Machine-learning estimates, not calculations

2H-AlN, rhenium-for-aluminum substitution neighboring the nitrogen vacancy
functional: ML-HSE06 hybrid DFT
remark: shallow levels aren't counted
(3+/4+) CTL above the VBM: 0.32 eV

Si-I, fluorine on a lattice site neighboring an interstitial nickel atom
functional: surrogate HSE06 hybrid DFT
pair binding energy for neutral pair from neutral constituents (> 0 is attractive): 0.93 eV

cuprite Cu$_{2}$O, antimony hopping between interstitial positions, charge state +3
functional: ML-predicted r2SCAN meta-GGA
migration barrier: 0.94 eV

rutile SnO2 in P42/mnm, C on O's site next to Zn on Sn's site
functional: ML-predicted HSE06 hybrid DFT
pair binding energy for neutral pair from neutral constituents (> 0 is attractive): 6.06 eV

diamond (C), silver on a lattice site neighboring a vacancy
functional: ML-predicted HSE06 hybrid DFT
pair binding energy for (Ag$_{C}$-V$_{C}$)$^{•}$ from Ag$_{C}^{•}$ + V$_{C}^{×}$ (> 0 is attractive): 9.29 eV

rocksalt MgO, carbon-for-oxygen substitution neighboring an interstitial beryllium atom
functional: estimated HSE06 hybrid DFT
remark: shallow levels aren't counted
(0/+) CTL above the VBM: 3.02 eV

zincblende GaSb, aluminum-for-gallium substitution neighboring a chlorine-for-antimony substitution
functional: ML-predicted HSE06 hybrid DFT
remark: shallow levels aren't counted
(0/+) CTL above the VBM: 0.33 eV

BAs in F-43m, Y migration by the interstitial mechanism, zinc-blende, charge +1
functional: ML-predicted r2SCAN meta-GGA
migration barrier: 2.27 eV

tetragonal GeO$_{2}$, lanthanum-for-germanium substitution neighboring the germanium vacancy
functional: ML-predicted HSE06 hybrid DFT
remark: shallow levels aren't counted
acceptor ionization energy (-/0): 1.35 eV

Si$_{2}$N$_{2}$O in Cmc2$_{1}$, No. 36, barium-for-silicon substitution neighboring a niobium-for-silicon substitution
functional: ML-predicted HSE06 hybrid DFT
remark: shallow levels aren't counted
(3-/2-) CTL below the CBM: 1.05 eV

wurtzite ZnO, sulfur hopping between interstitial positions, charge state -2
functional: ML-r2SCAN meta-GGA
migration barrier: 1.12 eV

cubic Sc$_{2}$O$_{3}$ in Ia$\bar{3}$, No. 206, phosphorus-for-scandium substitution neighboring the oxygen vacancy
functional: ML-predicted HSE06 hybrid DFT
pair binding energy for (P$_{Sc}$-V$_{O}$)$^{••}$ from P$_{Sc}^{••}$ + V$_{O}^{×}$ (> 0 is attractive): 1.3 eV

CdTe in F-43m, Pt migration by the interstitial mechanism, zinc-blende, charge +2
functional: ML-estimated r2SCAN meta-GGA
migration barrier: 0.83 eV

polar orthorhombic HfO$_{2}$, vacancy-mediated nitrogen diffusion on the oxygen sublattice, charge state -1
functional: ML-estimated r2SCAN meta-GGA
migration barrier: 2.83 eV

ZnTe in F$\bar{4}$3m, No. 216, silicon-for-zinc substitution neighboring an interstitial carbon atom
functional: ML-estimated HSE06 hybrid DFT
pair binding energy for (Si$_{Zn}$-C$_{i}$)$^{×}$ from Si$_{Zn}^{×}$ + C$_{i}^{×}$ (> 0 is attractive): 2.02 eV

θ-Al$_{2}$O$_{3}$, tantalum hopping between interstitial positions, charge state +5
functional: ML-HSE06 hybrid DFT
migration barrier: 2.36 eV

monoclinic ZrO2 in P21/c, Sr on Zr's site next to interstitial Fe
functional: ML-HSE06 hybrid DFT
remark: shallow levels aren't counted
(0/+) CTL above the VBM: 2.13 eV

wurtzite GaN, strontium-for-gallium substitution neighboring the gallium vacancy
functional: ML-HSE06 hybrid DFT
remark: shallow levels aren't counted
(3-/2-) CTL above the VBM: 2.34 eV

2H-WS2 in P63/mmc, Ag on W's site next to Se on S's site
functional: estimated HSE06 hybrid DFT
pair binding energy for (Ag$_{W}$-Se$_{S}$)$^{×}$ from Ag$_{W}^{×}$ + Se$_{S}^{×}$ (> 0 is attractive): 0.08 eV

zincblende Si$_{0.5}$Ge$_{0.5}$, selenium-for-germanium substitution neighboring an interstitial vanadium atom, chemically ordered alloy
functional: ML-HSE06 hybrid DFT
remark: shallow levels aren't counted
(+/2+) CTL above the VBM: 0.23 eV

α-quartz SiO$_{2}$ in P3$_{2}$21, No. 154, interstitial fluorine atom neighboring interstitial oxygen
functional: ML-estimated HSE06 hybrid DFT
pair binding energy for Fermi level at the valence band maximum (> 0 is attractive): 0.52 eV

A-type La$_{2}$O$_{3}$, yttrium-for-lanthanum substitution neighboring an interstitial vanadium atom
functional: ML-predicted HSE06 hybrid DFT
pair binding energy for (Y$_{La}$-vanadium$_{i}$)$^{×}$ from Y$_{La}^{×}$ + vanadium$_{i}^{×}$ (> 0 is attractive): 0.27 eV

4H-SiC in P6$_{3}$mc, No. 186, platinum-for-carbon substitution neighboring an interstitial nitrogen atom
functional: ML-estimated HSE06 hybrid DFT
remark: shallow levels aren't counted
(2-/-) CTL above the VBM: 3.02 eV

bixbyite In$_{2}$O$_{3}$, vacancy-mediated iron diffusion on the indium sublattice, charge state +2
functional: ML-predicted r2SCAN meta-GGA
migration barrier: 2.9 eV